Estimates for ideal, clean interfaces

According to surrogate r²SCAN+rVV10, the Ru₅Si₃(100) (Pbam)/NiSi(111) (Pnma) interface has a work of separation of 4.5 J/m².

At the surrogate r²SCAN+rVV10 level, the MoO₂(101) (P4₂/mnm)/HfW₂(110) (Fd3̄m) interface shows a work of separation of 4.1 J/m².